Estimates for ideal, clean interfaces

When orthorhombic perovskite NdRhO3(100)/corundum-type Cr2O3(01-12) is calculated with estimated r²SCAN+rVV10, the ideal work of separation is 1.86 J/m2.
We ran estimated r²SCAN+rVV10 on cubic La(111)/rhombohedral AlF3(10-11) (remark: this method failed a lab check: work of separation) and found that its ideal work of separation is 1.32 J/m2.
We ran estimated r²SCAN+rVV10 on Pm-3m CsPbBr3(100) on Cmcm SnSe(010) and found that its ideal work of separation is 0.38 J/m2.
We ran estimated r²SCAN+rVV10 on cuprite Cu2O(111)/cubic Rb2Te(111) and found that its ideal work of separation is 1 J/m2.
When R-3m PdCoO2(0001) on R-3m KYS2(0001) is calculated with estimated r²SCAN+rVV10 (remark: this method failed a lab check: work of separation), the ideal work of separation is 1.06 J/m2.
We ran estimated r²SCAN+rVV10 on hexagonal NiAs(10-11)/face-centered cubic Au(100) and found that its ideal work of separation is 2.22 J/m2.
We ran estimated r²SCAN+rVV10 on P-3m1 BaMg2As2(0001) on R-3m KTbS2(10-11) and found that its ideal work of separation is 0.55 J/m2.
We ran estimated r²SCAN+rVV10 on TaN(11-20) [P-6m2]/cubic LiCl(100) (remark: this method failed a lab check: work of separation) and found that its ideal work of separation is 0.7 J/m2.